crystal & functional & remark & result \\
\hline
amorphous Y47Si48Ti5 oxide & ML-r²SCAN & a learned potential made the glass & estimated gap with tail states 3.74 eV \\
Si$_{0.86}$La$_{0.14}$O$_{1.333}$N$_{0.398}$ glass & ML-HSE06 & a learned potential made the glass & estimated gap with tail states 4.64 eV \\
Sn$_{11}$Te$_{67}$Se$_{13}$S$_{9}$ glass & ML-r²SCAN+D3 & a learned potential made the glass & estimated band gap E$_{g}$ excluding band-tail states 0.94 eV \\
amorphous As28Te49S23 & ML-r²SCAN+D3 & a learned potential made the glass & estimated band gap E$_{g}$ excluding band-tail states 1.15 eV \\
87.6SiO$_{2}$·7.9Al$_{2}$O$_{3}$·4.5La$_{2}$O$_{3}$ glass & ML-r²SCAN & a learned potential made the glass & estimated gap with tail states 4.48 eV \\
Ge$_{19}$Te$_{17}$Se$_{64}$ glass & ML-HSE06 & a learned potential made the glass & estimated band gap E$_{g}$ excluding band-tail states 2.02 eV \\
Ge$_{2}$As$_{28}$Se$_{65}$S$_{5}$ glass & ML-r²SCAN+D3 & a learned potential made the glass & estimated band gap E$_{g}$ excluding band-tail states 1.68 eV \\
Ge$_{28}$As$_{13}$Te$_{45}$S$_{14}$ glass & ML-HSE06 & a learned potential made the glass & estimated band gap E$_{g}$ excluding band-tail states 1.46 eV \\
84.4SiO$_{2}$·4.2La$_{2}$O$_{3}$·7.3TiO$_{2}$·4.2MgO glass & ML-r²SCAN & a learned potential made the glass & estimated gap with tail states 3.50 eV \\
Ge$_{12}$Si$_{12}$Sb$_{19}$Te$_{57}$ glass & ML-r²SCAN+D3 & a learned potential made the glass & estimated band gap E$_{g}$ excluding band-tail states 1.11 eV \\
As$_{16}$S$_{84}$ glass & ML-r²SCAN+D3 & a learned potential made the glass & estimated band gap E$_{g}$ excluding band-tail states 2.29 eV \\
amorphous Ge27As22Te19Se32 & ML-HSE06 & a learned potential made the glass & estimated band gap E$_{g}$ excluding band-tail states 1.67 eV \\
amorphous Al80Ge12Ta8 oxide & ML-HSE06 & a learned potential made the glass & estimated gap with tail states 5.11 eV \\
amorphous Si58Al25La17 oxynitride with 24% N & ML-HSE06 & a learned potential made the glass & estimated gap with tail states 4.51 eV \\
50.4La$_{2}$O$_{3}$·39.1SiO$_{2}$·10.5TiO$_{2}$ glass & ML-HSE06 & a learned potential made the glass & estimated gap with tail states 5.12 eV \\
Ge$_{41}$Si$_{11}$S$_{48}$ glass & ML-r²SCAN+D3 & a learned potential made the glass & estimated band gap E$_{g}$ excluding band-tail states 1.67 eV \\
Si$_{40}$Sb$_{12}$Te$_{48}$ glass & ML-r²SCAN+D3 & a learned potential made the glass & estimated band gap E$_{g}$ excluding band-tail states 1.28 eV \\
amorphous Te49Pb8Se43 & ML-HSE06 & a learned potential made the glass & estimated band gap E$_{g}$ excluding band-tail states 1.34 eV \\
Si$_{11}$Te$_{89}$ glass & ML-HSE06 & a learned potential made the glass & estimated band gap E$_{g}$ excluding band-tail states 1.28 eV \\
amorphous Se52Sr28Y20 oxynitride with 31% N & ML-HSE06 & a learned potential made the glass & estimated gap with tail states 3.57 eV \\
Ge$_{5}$Sb$_{45}$Se$_{50}$ glass & ML-HSE06 & a learned potential made the glass & estimated band gap E$_{g}$ excluding band-tail states 1.61 eV \\
Ge$_{14}$As$_{24}$Sb$_{15}$Te$_{47}$ glass & ML-r²SCAN+D3 & a learned potential made the glass & estimated band gap E$_{g}$ excluding band-tail states 1.02 eV \\
Ge$_{0.73}$Ti$_{0.17}$Al$_{0.1}$O$_{1.671}$N$_{0.186}$ glass & ML-HSE06 & a learned potential made the glass & estimated gap with tail states 3.88 eV \\
94.7GeO$_{2}$·5.3Y$_{2}$O$_{3}$ glass & ML-r²SCAN & a learned potential made the glass & estimated gap with tail states 3.66 eV \\
Si$_{0.72}$Sr$_{0.24}$Y$_{0.04}$O$_{1.588}$N$_{0.101}$ glass & ML-r²SCAN & a learned potential made the glass & estimated gap with tail states 3.92 eV \\
amorphous Sb18Te47S35 & ML-HSE06 & a learned potential made the glass & estimated band gap E$_{g}$ excluding band-tail states 1.35 eV \\
Ge$_{10}$Sb$_{22}$Te$_{35}$S$_{33}$ glass & ML-r²SCAN+D3 & a learned potential made the glass & estimated band gap E$_{g}$ excluding band-tail states 1.30 eV \\
amorphous Mg41Si26Ti17Sc16 oxide & ML-r²SCAN & a learned potential made the glass & estimated gap with tail states 3.42 eV \\
Ga$_{16}$Si$_{17}$Se$_{67}$ glass & ML-HSE06 & a learned potential made the glass & estimated band gap E$_{g}$ excluding band-tail states 2.47 eV \\
Ga$_{14}$Te$_{74}$S$_{12}$ glass & ML-HSE06 & a learned potential made the glass & estimated band gap E$_{g}$ excluding band-tail states 1.25 eV \\
amorphous Sb34Te39Se27 & ML-HSE06 & a learned potential made the glass & estimated band gap E$_{g}$ excluding band-tail states 1.33 eV \\
Si$_{0.75}$Ti$_{0.25}$O$_{1.106}$N$_{0.596}$ glass & ML-r²SCAN & a learned potential made the glass & estimated gap with tail states 1.94 eV \\